Estimated by a model fitted to DFT

* tetragonal NbAs (001) deposited on cubic Rh (111): estimated r²SCAN+rVV10 interfacial work of separation 5.64 J/m2
* Ti (0001) on top of TiSi2 (001) (C49 structure): estimated r²SCAN+rVV10 (remark: this method has passed no lab check, and failed one on pairs that react) interfacial work of separation 4.1 J/m2
* orthorhombic NiSb2 (010) deposited on cubic Bi4Ge3O12 (110): estimated r²SCAN+rVV10 (remark: this method failed a lab check: work of separation) interfacial work of separation 0.69 J/m2
* cubic Mo3Ga (110) deposited on cubic Ti3AlN (100): estimated r²SCAN+rVV10 interfacial work of separation 3.72 J/m2
* tetragonal Hf3Te2 (001) deposited on rhombohedral MgCN2 (01-12): estimated r²SCAN+rVV10 (remark: this method failed a lab check: work of separation) interfacial work of separation 0.34 J/m2
* Pt(001) on YTaO4(010) (M′-fergusonite structure): estimated r²SCAN+rVV10 (remark: this method failed a lab check: a work of adhesion's change between two substrates) interfacial work of separation 0.85 J/m2
* tetragonal Mo5Ge3 (100) deposited on hexagonal YCu5 (10-10): estimated r²SCAN+rVV10 interfacial work of separation 2.4 J/m2
* cubic Ag (111) deposited on cubic YIr2 (110): estimated r²SCAN+rVV10 interfacial work of separation 2.61 J/m2
* HfO2 (010) [Pbca] deposited on rhombohedral ZnPdF6 (01-12): estimated r²SCAN+rVV10 interfacial work of separation 1.66 J/m2
* I4/mmm Ba2ZrS4(001) on R-3m MgCN2(01-12): estimated r²SCAN+rVV10 interfacial work of separation 0.73 J/m2
* cubic SrHg (111) deposited on cubic ScAl3 (111): estimated r²SCAN+rVV10 interfacial work of separation 1.73 J/m2
* Fm-3m TiC(100) on P4/nmm TaMoN(001): estimated r²SCAN+rVV10 interfacial work of separation 4.38 J/m2
* tetragonal MoSi2 (001) deposited on trigonal Sb2Te (0001): estimated r²SCAN+rVV10 interfacial work of separation 0.89 J/m2
* cubic Al (110) deposited on cubic TbNiSb (110): estimated r²SCAN+rVV10 (remark: this method failed a lab check: work of separation) interfacial work of separation 1.81 J/m2
* rhombohedral AgScO2 (01-12) deposited on SiC (100) [F-43m]: estimated r²SCAN+rVV10 interfacial work of separation 2.65 J/m2
* F-43m BAs(111)B on P-3m1 MgAl2C2(0001): estimated r²SCAN+rVV10 interfacial work of separation 2.42 J/m2
* Fm-3m Fe3Si(111) on P63/mmc Cr2AlC(0001): estimated r²SCAN+rVV10 interfacial work of separation 4.89 J/m2
* I-4 Zr3Te(110) on F-43m TiNiSn(110): estimated r²SCAN+rVV10 (remark: this method failed a lab check: work of separation) interfacial work of separation 3.8 J/m2
* monoclinic TiO (001) deposited on orthorhombic PtGe (101): estimated r²SCAN+rVV10 interfacial work of separation 2.41 J/m2
* cubic TiC (100) deposited on cubic Li3Sb (100): estimated r²SCAN+rVV10 (remark: this method failed a lab check: work of separation) interfacial work of separation 0.95 J/m2
* orthorhombic YSi (010) deposited on cubic MgPd (110): estimated r²SCAN+rVV10 interfacial work of separation 2.1 J/m2
* orthorhombic K2PtS2 (001) deposited on orthorhombic Ba2ZnSb2 (010): estimated r²SCAN+rVV10 interfacial work of separation 0.34 J/m2
* orthorhombic V3B4 (001) deposited on tetragonal MnIr (110): estimated r²SCAN+rVV10 interfacial work of separation 4.85 J/m2
* hexagonal Hf5Si3 (10-10) deposited on hexagonal Sm (0001): estimated r²SCAN+rVV10 interfacial work of separation 2.9 J/m2
* cubic Fe3O4 (100) deposited on tetragonal Mn3Ga (001): estimated r²SCAN+rVV10 interfacial work of separation 2.59 J/m2
* cubic PaN (111) deposited on monoclinic NbSb2 (20-1): estimated r²SCAN+rVV10 interfacial work of separation 2.8 J/m2
* cubic KMgF3 (100) deposited on trigonal Pr2O2S (01-11): estimated r²SCAN+rVV10 interfacial work of separation 0.86 J/m2
* Cu (111) on top of LaInO3 (100) (orthorhombic perovskite type): estimated r²SCAN+rVV10 (remark: this method failed a lab check: a work of adhesion's change between two substrates) interfacial work of separation 1.27 J/m2
* Fe(110) on ZnTiO3(0001) (ilmenite structure): estimated r²SCAN+rVV10 (remark: this method failed a lab check: a work of adhesion's change between two substrates) interfacial work of separation 1.38 J/m2
* hexagonal Hf3Al3C5 (0001) deposited on cubic Co2FeAl (100): estimated r²SCAN+rVV10 interfacial work of separation 3.95 J/m2
* monoclinic LuNbO4 (010) deposited on cubic ZrO2 (110): estimated r²SCAN+rVV10 interfacial work of separation 1.12 J/m2
* Fm-3m LaH2(110) on Pnnm RuSb2(010): estimated r²SCAN+rVV10 (remark: this method failed a lab check: work of separation) interfacial work of separation 1.42 J/m2